The numbers that follow are not calculations or measurements: all are machine-learned estimates of what the specified method would give. Some random noise has been added.

Using surrogate r2SCAN+rVV10, we find that the relaxed work of separation for Sn(100)/ε-TaN-type TaN(10-11) with O impurities at 9.9e14 cm⁻² between film and substrate (remark: this method has passed no lab check, and failed one on pairs that react) is about 0.46 J/m^2.
Q: What is the surrogate r²SCAN interfacial dopant segregation energy for an extra Pt atom between lattice sites at an interface site in the ZrGe2/Si(001) stack (remark: an idealized interface)? A: -2.12 eV.
For a silver–bismuth defect pair (AgW–BiS) in tungstenite (WS2) (P6_3/mmc), surrogate HSE06 gives the binding energy for neutral defects (energy released on pairing) as about 0.9 eV.
The table lists the surrogate HSE06 pair binding strength (energy by which the neutral pair lies below its separate neutral constituents) for an added Ag atom on top of the layer and the N-on-Mo substitution on neighbouring sites in 1L-MoTe2 as 2.4 eV.
Turning to Sb on a host lattice site at the interface between YPb2 and SiGe(110) (remark: an idealized interface), the surrogate r²SCAN interfacial segregation energy (energy at the preferred interface site, taking the semiconductor interior as zero) amounts to -1.1 eV.
Estimated pair binding energy for neutral defects (> 0 is attractive) for the Ta_i–Sr_Zn center in ZnO (surrogate HSE06): 0.7 eV.
Result for an Au–Cr defect pair (Au_Si–Crᵢ) in zinc-blende Si₀.₅Ge₀.₅ (F4̄3m, no. 216, ordered alloy), surrogate HSE06 level, binding energy of the complex for neutral pair from neutral constituents (isolated defects minus complex): 1.56 eV.
For the complex binding energy (neutral pair from neutral constituents, > 0 is attractive) of the Mn_{i}–H_{S} center in zinc-blende ZnS (F-43m), surrogate HSE06 yields 2.8 eV.
The predicted dopant segregation energy (best interface site relative to the semiconductor interior, negative if the interface is preferred) for interstitial Pt at the plane of contact between Y2In (relaxed from COD 1539401) and SiGe(001) (remark: an idealized interface), using surrogate r²SCAN, is -3.2 eV.
The segregation energy (minimum dopant energy over interface sites minus its energy within the semiconductor) obtained with surrogate r²SCAN for Mn at an interstitial site where RhGe (MnP type) meets Ge(001) (remark: an idealized interface) is about -3.16 eV.
The short answer is that the surrogate r2SCAN+rVV10 work of separation for the Cu(111)/Ta-terminated Ta2N(0001) junction incorporating 8.3e14 N atoms per square centimetre (remark: this method has passed no lab check, and failed one on pairs that react) is 2.3 J/m^2.
